Compound & Space group & Method & Predicted band gap [eV] \\
\hline
Bi$_{10}$O$_{19}$ & P4$_2$/n, #86 & ML-HSE & 1.50 \\
NiO$_8$SbSc$_2$ & Cmmm, #65 & ML-HSE & 1.50 \\
CaCoO$_6$TlZr & F$\bar{4}$3m, #216 & ML-HSE & 3.27 \\
ordered GaAs$_{0.8}$P$_{0.2}$ & R3m, #160 & ML-HSE & 1.58 \\
CdO$_3$RaSr & Cmcm, #63 & ML-HSE & 2.98 \\
BaBi$_4$O$_{15}$Zr$_4$ & I4/mmm, #139 & ML-HSE & 3.23 \\
Ga$_4$O$_{11}$TeZnZr & Cm, #8 & ML-HSE & 4.06 \\
LiMgN$_3$W & Cc, #9 & ML-HSE & 3.70 \\
Bi$_2$MnO$_6$Ti & Pc, #7 & ML-HSE & 2.93 \\
Ge$_2$H$_2$CN$_6$O$_2$ & I$\bar{4}$3m, #217 & ML-HSE & 5.42 \\
BaLi$_2$O$_4$Si & P6$_3$cm, #185 & ML-HSE & 6.14 \\
Zr5Pt5Cu2Au8 & P2/c & ML-HSE & 0.00 \\